# Approximate values from a learned model for real and hypothetical materials (not simulated directly)

Q: What does ML-r²SCAN give for tetragonal SnHfBa2O6 (P4mm, No. 99)?
A: The maximum longitudinal piezoelectric voltage coefficient is 19 mV m/N.